ML-DFT (r2SCAN) gives amorphous Si81Mg19 oxide (remark: a learned potential made the glass) a per-atom formation energy of -2.91 eV/atom.
ML-r2SCAN+rVV10 with HSE06 band edges gives cubic ZnS (110) contacted by cubic AuZn (110) (remark: this method failed a lab check) an n-type SBH of 1.57 eV.
ML-DFT (r2SCAN) predicts that (Al$_2$O$_3$)$_{0.65}$(La$_2$O$_3$)$_{0.22}$(B$_2$O$_3$)$_{0.13}$ glass (remark: a learned potential made the glass) has a low-frequency dielectric constant of 11.6.
ML-DFT (r2SCAN) predicts that Ru$_4$HoB$_4$ (P1) has a shear modulus of elasticity of 104 GPa.
ML-DFT (r2SCAN) gives Ir$_2$CdAu$_3$ (P$\bar{6}$m2) a shear modulus of elasticity of 44.6 GPa.
ML-HSE06 + spin-orbit coupling predicts that the Zn$_{0.5625}$Cd$_{0.4375}$Se$_{0.75}$Te$_{0.25}$/GaSb heterojunction (substrate: GaSb(001)) (remark: this method failed a lab check) has a valence band lineup (Zn$_{0.5625}$Cd$_{0.4375}$Se$_{0.75}$Te$_{0.25}$ measured from GaSb) of -1.08 eV.
ML-DFT (r2SCAN) predicts that a TiRu/InAs (001) Schottky contact has an interfacial energy of 0.89 J m⁻².
ML-DFT (r2SCAN) gives Sc$_4$GeAg$_3$ (P4/mmm) a plasma frequency of 3.74 eV.
ML-DFT (r2SCAN) gives Y3Ag4In (P4/n) a B$_0$ of 76 GPa.
an ML model of a dielectric-dependent hybrid + spin-orbit coupling gives BiScO3/AgTaO3 on K0.5Ag0.5NbO3(001) (remark: this method failed a lab check) a valence band lineup (BiScO$_3$ measured from AgTaO$_3$) of 0.22 eV.
an ML model of a dielectric-dependent hybrid + spin-orbit coupling predicts that the LaScO$_3$/K$_x$Na$_{1-x}$NbO$_3$ (x = 0.5) heterojunction (substrate: SrTiO$_3$(001)) (remark: this method failed a lab check) has a valence band lineup (LaScO$_3$ measured from K$_{0.5}$Na$_{0.5}$NbO$_3$) of 0.07 eV.
ML-r2SCAN+rVV10 predicts that (La$_2$O$_3$)$_{0.37}$(WO$_3$)$_{0.397}$(TeO$_2$)$_{0.233}$ glass (remark: a learned potential made the glass) has a density of 6.23 g cm⁻³.
ML-DFT (r2SCAN) gives CuCaO$_2$ (Pnma) (remark: without LO-TO splitting) a highest-frequency Γ mode without LO–TO splitting of 619 cm-1.
ML-DFT (r2SCAN) predicts that TaO_x-inserted amorphous SiO$_2$/HfO$_2$ (remark: a learned potential made the glass; this method failed a lab check; the HfO2 is largely crystalline) has a ΔV$_{th}$ of -0.220 V.
ML-DFT (r2SCAN) predicts that the neutral point defect V$_{\mathrm{O}}$ in FeWO$_4$ (ferrous tungstate) (P2/c) (O-rich limit) has a ΔE$_f$ of 5.02 eV.
ML-DFT (r2SCAN) predicts that ScNaHBP$_2$O$_9$ (P$\bar{1}$) (remark: without LO-TO splitting) has a highest-frequency Γ mode without LO–TO splitting of 3319 cm-1.